Estimated by a model fitted to DFT

R-3m BaTiF6(11-20) on P42/mnm MgTa2O6(100) by estimated r2SCAN+rVV10 → work of interfacial separation 0.3 J/m^2
V-terminated VB2(0001)/Pt(001) interface by estimated r2SCAN+rVV10 (remark: this method has passed no lab check, and failed one on pairs that react) → work of separation (WoS) 6.24 J/m^2